ML estimates for possibly hypothetical materials (not calculations):

Calculations on the junction between PbZr0.25Ge0.75O3 and LaInO3 on a (001) PbSnO3 substrate with an ML model of a dielectric-dependent hybrid with spin–orbit coupling (remark: this method failed a lab check) yield a valence-band edge of PbZr0.25Ge0.75O3 above that of LaInO3 of 0.62 eV.